# Values estimated by a neural network (not calculations)

Ba$_{5}$Pt$_{2}$C (#63) by ML-r2SCAN meta-GGA → heat of formation with spin-orbit effects included -0.39 eV per atom
Ba$_{3}$SnMo$_{6}$O$_{16}$ (#160) by ML-r²SCAN+rVV10 → heat of formation with spin-orbit effects included -2.35 eV per atom
BaAu$_{2}$O$_{4}$ (#11) by ML-r2SCAN meta-GGA → heat of formation with spin-orbit effects included -1.14 eV per atom
Sc$_{2}$Co$_{2}$Si$_{4}$Pd$_{3}$Pt$_{3}$ (#38) by ML-r2SCAN meta-GGA → heat of formation with spin-orbit effects included -0.82 eV per atom
AuPaCl6 (P-1) by ML-r²SCAN+rVV10 → heat of formation with spin-orbit effects included -1.70 eV per atom
Hg$_{8}$Te$_{7}$Se (#99) by ML-r²SCAN+rVV10 → heat of formation with spin-orbit effects included -0.15 eV per atom
Ru$_{2}$HfIn (#225) by ML-r2SCAN meta-GGA → heat of formation with spin-orbit effects included -0.49 eV per atom
PdPt2Cu2 (C2/m) by ML-r2SCAN meta-GGA → heat of formation with spin-orbit effects included -0.10 eV per atom
Fr$_{2}$AuIF$_{8}$ (#71) by ML-r2SCAN meta-GGA → heat of formation with spin-orbit effects included -1.95 eV per atom
LaPtGa (Cmcm) by ML-r2SCAN meta-GGA → heat of formation with spin-orbit effects included -1.07 eV per atom
Sb2O(PO4) (C2/c) by ML-r2SCAN meta-GGA → heat of formation with spin-orbit effects included -1.77 eV per atom
PtLi$_{2}$Te$_{4}$ (#63) by ML-r²SCAN+rVV10 → heat of formation with spin-orbit effects included -0.55 eV per atom